{"formula": "CuInGeS4", "sg": "I-4", "case": "S vacancy, in the growth that favours it most", "xc": "ML-r2SCAN with HSE06 band edges", "remark": "further charges may be stable", "defect formation energy at mid-gap [eV]": 1.3}
{"formula": "Tl₂Ga₄Ag₄Se₈S₃", "sg": "P4/mmm", "case": "missing Ag atom (v_Ag), Δμ at the growth limit of lowest defect ΔHf", "xc": "ML-r2SCAN+rVV10 with HSE06 band edges", "remark": "further charges may be stable", "defect formation energy at mid-gap [eV]": 0.2}
{"formula": "MgMoO₄", "sg": "C2/m", "case": "H interstitial (Hᵢ)", "xc": "an ML model of the study of a defect (r2SCAN, against HSE06's band edges)", "remark": "further charges may be stable", "ΔEf of the defect at midgap under optimal growth conditions for its formation [eV]": 0.4}
{"formula": "Mg₄Te₃Se", "sg": "Cmc2₁", "case": "Te interstitial (Teᵢ), Δμ at the growth limit of lowest defect ΔHf", "xc": "ML-r2SCAN+rVV10 with HSE06 band edges", "remark": "further charges may be stable", "defect formation energy at mid-gap [eV]": 1.6}